Estimated by a model fitted to DFT

F on O's site next to interstitial Cu in alpha-quartz SiO2 (P3221) was studied in estimated hybrid DFT (HSE06), where its E_bind for F(O)⁻ + Cu(i)⁻ ⇌ (F(O)–Cu(i))²⁻ (positive means attraction) equals 0.07 eV.
Interstitial Fe (Fe(i)) diffusion in zinc telluride (ZnTe) (q = 0) was studied in surrogate hybrid DFT (HSE06), where its migration barrier equals 0.52 eV.
A Ga–Y defect pair (GaN–YGa) in gallium mononitride (GaN) was studied in estimated hybrid DFT (HSE06), where its E_bind for p-type limit, E_F = E_v (positive means attraction) equals 0.8 eV.
A C–F defect pair (CLa–FO) in A-type lanthanum sesquioxide was studied in ML-hybrid DFT (HSE06) (remark: shallow levels aren't counted), where its (4-/6-) charge transition level above the VBM equals 5.11 eV.
An As–Co defect pair (As(C)–Co(i)) in cubic carbon (C) (Fd-3m) was studied in surrogate hybrid DFT (HSE06), where its E_bind for As(C)⁺ + Co(i)⁻ ⇌ (As(C)–Co(i))⁰ (positive means attraction) equals 2.31 eV.
Within ML-estimated hybrid DFT (HSE06), a K–vacancy defect pair (KAl–VAl) in theta-aluminum(III) oxide is found to have an E_bind for neutral pair from neutral constituents (positive means attraction) of 2.85 eV.
As migration by the vacancy mechanism in BeO (P63mc) (wurtzite, on Be's site, paired with a vacancy of Be, charge -1) was studied in ML-DFT (r2SCAN), where its migration barrier equals 2.39 eV.
Sb on C's site next to vanadium (V, which isn't a vacancy) on Si's site in 4H-SiC (P63mc) was studied in ML-hybrid DFT (HSE06), where its E_bind for Sb(C)⁺ + vanadium(Si)⁰ ⇌ (Sb(C)–vanadium(Si))⁺ (positive means attraction) equals 0.9 eV.
A Hf–Hf defect pair (HfIn–HfIn) in CuAu-type As2GaIn (ordered alloy phase) was studied in surrogate hybrid DFT (HSE06), where its E_bind for neutral pair from neutral constituents (positive means attraction) equals -0.24 eV.
An As–C defect pair (AsSi–CN) in beta-trisilicon tetranitride (P6_3/m) was studied in estimated hybrid DFT (HSE06) (remark: shallow levels aren't counted), where its (2+/+) charge transition level above the VBM equals 0.32 eV.
Within estimated hybrid DFT (HSE06), a vacancy–N defect pair (Va(O)–N(i)) in monoclinic hafnium(IV) oxide (remark: shallow levels aren't counted) is found to have a (+/-) charge transition level above the VBM of 3.05 eV.
In on Ge's site next to Se on Ge's site in diamond-cubic Ge (Fd-3m) was studied in surrogate hybrid DFT (HSE06), where its E_bind for E_F = E_v + E_g/2 (positive means attraction) equals 1.11 eV.